Estimates, from a fitted model

For each compound: ML-estimated bandgap [electron-volts]; ML-estimated incompressibility [GPa]; ML-estimated isotropic shear modulus [gigapascals]; ML-estimated melting temperature [kelvin]
K3Ru0.06In0.94P2, 1.17 22 10.9 1000
Ca4Dy2Mn3SnO11, 2.59 120 58 1800
GdFe2Bi0.75La0.25O6, 2.02 160 68 1600
Li2TiBr6, 2.02 15 8.7 620
AgLaOSe (P4/nmm), 2.34 73 34.5 1700
CuGaSeO (I-42d), 1.66 79 30.7 1300
Rb0.95K0.05PPbO4, 4.35 31 19.2 1100
K2CuF2Br2, 2.20 24 10.8 760
CuZn2Yb2O6, 2.90 140 53 1900
ZnIn2Se3.6Te0.4, 1.78 38 19.1 1300
Ca2Fe0.5Mg0.5OsO6, 1.02 150 69 1700
KCaF3, 10.86 50 28.1 1400
Cu2.06Zn1.02Ge0.5472Sn0.0228Si0.41Se4, 1.56 69 28.3 1200
H1.9F0.1, 12.81 1.7 1.53 42
FeBr2.4N0.6O9, 2.68 31 15.4 550
Ho4S7, 2.29 90 45.3 1900
W0.98Ge0.02Se2 (P63/mmc), 1.56 50 36.9 1700
Y2Ni3Te3S3, 0.39 62 29.4 1400
Y4F6O, 1.40 90 43.5 1700
As2Ni3S8, 1.18 38 24.9 940
Ba3Pr2Sb4S16 (Pbcn), 2.12 33 18.0 1200
CrGeS4, 1.50 31 23.3 1100
AgIn3S5, 1.76 64 20.9 1300
VW0.05Mo0.95O5, 1.53 29 32.0 1200